Q: What does ML-r²SCAN give for Cu4P3Te4 [P-1]?
A: The predicted volume deformation potential of the band gap aV is 1.19 eV.

Q: What does ML-r²SCAN+rVV10 shifted to the HSE06 gap give for BiCu₂Rb₄Se [Amm2]?
A: The predicted offset of the absorption onset above the band gap is 0.427 eV.

Task: estimate the ML-r²SCAN+U+rVV10 result for Ag₂Tl₂Mn₃Pu₂Cl₁₆ [P3̄1c] (at 300 K).
Answer: percentage of the inverse lifetime of heat-carrying phonons due to four-phonon collisions 20.5

Task: estimate the ML-r²SCAN shifted to the HSE06 gap result for Na3(AsF6)Cl2 [C2].
Answer: refractive-index anisotropy at 589 nm 0.070

Task: estimate the ML-r²SCAN result for FeGa₃Zn₃ [P4₂/mnm].
Answer: net magnetization 0.007 T

Q: What does ML-r²SCAN give for Ni₇MgHf₂F₂₈ [Pnma]?
A: The universal anisotropy factor AU is 0.92.

Task: estimate the ML-r²SCAN with spin–orbit coupling result for C₃H₇NS [P2₁2₁2₁].
Answer: valence-band spin-splitting energy 0.06 meV

Q: What does ML-r²SCAN give for RhAg₃Sr₂Sb₄ [P4̄m2]?
A: The R at λ = 650 nm is 46.3 %.